Estimates from a network trained on simulations for real and hypothetical materials:

Ba2SrAu6F24 (Pnnm, orthorhombic) | ML-HSE06 | estimated energy gap 4.45 eV
Mg14MnFeO16 (P4/mmm, tetragonal) | ML-HSE06 | high-frequency dielectric constant 3.18
CaCe7In9Ni7 (P3m1, trigonal) | ML-r²SCAN | ħω_p 1.31 eV
Na2PbGeSe4(010) surface (I222, orthorhombic) | ML-r2SCAN+rVV10 | surface energy σ 0.34 J/m2
Ta5Cu21Ge7H4S30 (P-3m1) | ML-r²SCAN | heat of formation -0.48 eV atom⁻¹
Ge2SiSe4 (P21/c, monoclinic) | ML-r2SCAN and r2SCAN+rVV10 | static dielectric constant κ 16.5
NaSbO3/LaAlO3 on Ba0.5Pb0.5Hf0.25Ti0.75O3(001) | an ML model of a dielectric-dependent hybrid + SOC (remark: this method failed a lab check) | barrier height for electrons going from the first layer to the second layer 3.00 eV
Ni3Ir2 (I4/mmm, tetragonal) | ML-r²SCAN | electron-phonon resistivity at 300 K 9.1 μΩ·cm
CaSc2O4 (Cmcm), (130) surface | ML-r²SCAN | surface energy σ 1.06 J/m2
amorphous hafnium magnesium aluminum oxynitride (Mg/(Hf+Mg+Al) = 0.36, Al/(Hf+Mg+Al) = 0.07, N/(N+O) = 0.41) | ML-r2SCAN+rVV10 (remark: a learned potential made the glass) | density 7.55 g/cm³
Y2Zn3In3CoNi (P-4m2, tetragonal) | ML-r²SCAN | heat of formation -0.31 eV atom⁻¹
YScSe3 (C2/m, monoclinic), Al_Se, at the defect's most favorable μ limit | ML-r2SCAN+rVV10 with HSE06 band edges (remark: further charges may be stable) | formation energy ΔE_f with the Fermi level at the center of the bandgap 2.46 eV
Ba3Sr3Bi4S6O6 (Cm, monoclinic) | ML-HSE06, on the structure from r2SCAN | ε_∞ (HSE06) 6.00
Sc4MnAl3Pt3 (P63/mmc, hexagonal) | ML-PBEsol | electron-phonon resistivity at 300 K 101 μΩ·cm
PdCu2Ga8(001) surface (C2/m, monoclinic) | an ML model of the study of adsorption in HSE06 (starting from r2SCAN's structures) | E_ad of Cl using HSE06 -0.69 eV
HgGa4As4Se (R3m, rhombohedral), Ir_Ga | ML-r2SCAN+rVV10 with HSE06 band edges (remark: further charges may be stable) | acceptor ionization energy (0/−1) 0.67 eV
CrPN2 (Fdd2, orthorhombic) | ML-r²SCAN | modulus of rigidity (G) 135 GPa
CsScO2 (P21/m, monoclinic) | ML-r²SCAN | r2SCAN-calculated ε_inf 3.58
Pt2Te3/AlGaN2(0001) stack | ML-r2SCAN with HSE06 band edges (remark: this method failed a lab check) | n-type SBH 1.11 eV
Zr3P2S2(010) surface (Cmmm, orthorhombic) | ML-r²SCAN | adsorption energy E_ads of H at the r2SCAN level 0.48 eV
RbCoNpS3 (P21/m, monoclinic) | ML-r2SCAN+rVV10 | electron effective mass m* 3.5 mₑ
Ir(111) on Mo-ended MoC(0001) (tungsten carbide structure) | ML-r2SCAN+rVV10 (remark: this method failed a lab check) | interface separation energy 5.89 J/m2
FeGaMoO6 (P3, trigonal) | ML-r2SCAN+U | modulus of rigidity (G) 70 GPa
amorphous As0.35Te0.58S0.07 | ML-r2SCAN with HSE06's shift (remark: a learned potential made the glass; this method failed a lab check) | estimated Tauc gap 0.71 eV